Surrogate-model predictions

## P4/nmm CaHBr(001) on F-43m GaSb(100)
ML-r2SCAN+rVV10 results
work of separation W_sep: 0.2 J m-2